1. Ti5Si3(10-11)/SiO2(001) [I-42d]: ML-r2SCAN+rVV10 with HSE06 band edges (remark: this method failed a lab check) n-SBH 2.66 eV
2. NiS(11-20)/CdCN2(01-12): ML-r2SCAN+rVV10 with HSE06 band edges (remark: this method failed a lab check) n-SBH 2.67 eV